Machine-learning estimates, not calculations

{"compound": "ZnS", "space_group": "F-43m", "system": "W migration by the vacancy mechanism, zinc-blende, on Zn's site, paired with a vacancy of Zn, charge 0", "method": "ML-r²SCAN", "migration barrier [eV]": 1.87}
{"compound": "3C-SiC", "system": "Cr–vacancy complex (Cr_Si–V_Si)", "method": "estimated HSE", "remark": "shallow levels aren't counted", "acceptor ionization energy (0/−) [eV]": 1.45}